Calculated results with some random noise added

formula, symmetry, system, theory, remark, result
monoclinic ZrO2, #14, aluminum substitutional on zirconium paired with a nitrogen substitutional on oxygen, approximate HSE06, the host may rearrange around N_O(+3), binding energy (positive if they attract) (Al_Zr(-1) + N_O(+3) → Al_Zr–N_O(+2)) 2.52 eV
4H-SiC, P63mc, vacancy of Si next to interstitial F, approximate HSE06, v_Si–F_i can rearrange into a lower defect, transition level above valence band (-1/-2) 2.46 eV
C-type Sc2O3, -, fluorine substitutional on oxygen paired with a zirconium substitutional on scandium, approximate HSE06, -, transition level above valence band (+1/0) 4.47 eV
bixbyite In2O3, -, carbon substitutional on oxygen paired with a nitrogen substitutional on oxygen, approximate HSE06, C_O–N_O(+5) may not be converged; the host may rearrange around C_O(+4), binding energy (positive if they attract) (C_O(+4) + N_O(+1) → C_O–N_O(+5)) 2.8 eV
sapphire (Al2O3), -, gallium substitutional on aluminum paired with a magnesium substitutional on aluminum, approximate HSE06, -, transition level above valence band (+1/0) -0.13 eV
diamond cubic Si, #227, nitrogen–vacancy pair, approximate HSE06, the host may rearrange around v_Si(-2), binding energy (positive if they attract) (Fermi level at the conduction band's bottom) 1.98 eV
monoclinic HfO2, P21/c, Y on Hf's site next to interstitial Cu, approximate HSE06, -, binding energy (positive if they attract) (Y_Hf(-1) + Cu_i(+2) → Y_Hf–Cu_i(+1)) 0.76 eV
Si2N2O, Cmc21, F on O's site next to a vacancy of Si, approximate HSE06, the host may rearrange around F_O–v_Si(+1); v_Si can rearrange into a lower defect, binding energy (positive if they attract) (F_O(+1) + v_Si(0) → F_O–v_Si(+1)) 3.24 eV